Machine-learning estimates, not calculations

According to ML-r2SCAN+rVV10, the Mg (0001)/cubic CdSe (111)A interface (remark: this method failed a lab check: work of separation) has a work of separation of 1.06 J/m2.